RbYZnS3 (Cmcm, orthorhombic) was studied in ML-r²SCAN+rVV10, without spin-orbit coupling, averaged at 300 K, over all directions, where its average hole effective mass equals 1.0 m0.

Within ML-DFT-r2SCAN, TaNi3Sn2Ru2 (P4/nmm, tetragonal) is found to have a plasma frequency of 2.9 eV.